ML estimates for known or invented materials:

ML-r²SCAN+rVV10 gives orthorhombic Nb2B3(010)/cubic NbO(100) a contact potential across the interface of 0.9 eV.
ML-r²SCAN+rVV10 predicts that Fm-3m Al(100) on Cmcm ZrSi(010), fit 3 has a contact potential across the interface of -0.2 eV.